Surrogate-model predictions

A C–Sc defect pair (C$_{\mathrm{O}}$–Sc$_{\mathrm{Mg}}$) in B1 MgO was studied in ML-predicted DFT-HSE06 (remark: shallow levels aren't counted), where its (5+/7+) defect level above the top of the valence band equals 0.42 eV. Within estimated DFT-r2SCAN, Ge migration by the interstitial mechanism in Cu2O in Pn-3m (cuprite, charge 0) is found to have a migration barrier of 0.45 eV.